Estimates from a network trained on simulations for materials that may not exist.

ML-optB86b-vdW run on monoclinic AsSe2 (C2) finished: predicted band gap = 0.88 eV